Predictions of a model fitted to DFT for known or invented materials

Within ML-r²SCAN, AlAuNbRu [F-43m] is found to have a F_vib(1000 K) of -402 meV/atom.